Machine-learning estimates for real and hypothetical materials (not simulated directly).

tetragonal CsI2 in No. 139 by ML-r2SCAN + spin-orbit coupling -> spin splitting ΔEVB 0.0 meV
orthorhombic BrAuThTe3 in No. 63 by ML-r2SCAN + spin-orbit coupling -> spin splitting ΔEVB 0.0 meV
Ba2Ti2Se3S3 in P63cm by ML-r2SCAN + spin-orbit coupling -> spin splitting ΔEVB 0.0 meV
orthorhombic Tl3Cd(NO3)I4 in No. 62 by ML-r2SCAN + spin-orbit coupling -> spin splitting ΔEVB 0.0 meV
HfVIrAl in F-43m by ML-r2SCAN + spin-orbit coupling -> spin splitting ΔEVB 18.8 meV
tetragonal Rb2ZnGeS4 in No. 121 by ML-r2SCAN + spin-orbit coupling -> spin splitting ΔEVB 0.0 meV
monoclinic C2H3BF4LiN in No. 14 by ML-r2SCAN + spin-orbit coupling -> spin splitting ΔEVB 0.0 meV
cubic Na2BiPuO6 in No. 225 by ML-r2SCAN + spin-orbit coupling -> spin splitting ΔEVB 0.0 meV
Cr9H4Br6O4 in P21 by ML-r2SCAN + spin-orbit coupling -> spin splitting ΔEVB 2.7 meV
C18H14Br2OGe in Pmmm by ML-r2SCAN + spin-orbit coupling -> spin splitting ΔEVB 0.0 meV
cubic Rb2PbCaCl6 in No. 225 by ML-r2SCAN + spin-orbit coupling -> spin splitting ΔEVB 0.0 meV
monoclinic Li2BaW2O8 in No. 15 by ML-r2SCAN + spin-orbit coupling -> spin splitting ΔEVB 0.0 meV
NaLaFe(CN)6 in P-31c by ML-r2SCAN + spin-orbit coupling -> spin splitting ΔEVB 0.0 meV
tetragonal GeSe in No. 136 by ML-r2SCAN + spin-orbit coupling -> spin splitting ΔEVB 0.0 meV
rhombohedral MgGa4As4Se in No. 160 by ML-r2SCAN + spin-orbit coupling -> spin splitting ΔEVB 0.0 meV
triclinic Ag2AlAsSe4 in No. 1 by ML-r2SCAN + spin-orbit coupling -> spin splitting ΔEVB 41.7 meV
hexagonal CsLuTe2 in No. 194 by ML-r2SCAN + spin-orbit coupling -> spin splitting ΔEVB 0.0 meV
monoclinic ordered SeI0.5Br0.5 in No. 15 by ML-r2SCAN + spin-orbit coupling -> spin splitting ΔEVB 0.0 meV
monoclinic C6H8NO3P in No. 4 by ML-r2SCAN + spin-orbit coupling -> spin splitting ΔEVB 0.0 meV
triclinic C11H17NO9Zn in No. 1 by ML-r2SCAN + spin-orbit coupling -> spin splitting ΔEVB 0.0 meV
monoclinic C20H18Cr in No. 14 by ML-r2SCAN + spin-orbit coupling -> spin splitting ΔEVB 0.0 meV
orthorhombic K2SrCl4 in No. 63 by ML-r2SCAN + spin-orbit coupling -> spin splitting ΔEVB 0.0 meV
orthorhombic RbSO2Br in No. 59 by ML-r2SCAN + spin-orbit coupling -> spin splitting ΔEVB 0.0 meV
monoclinic AcLaH4Br2 in No. 11 by ML-r2SCAN + spin-orbit coupling -> spin splitting ΔEVB 0.0 meV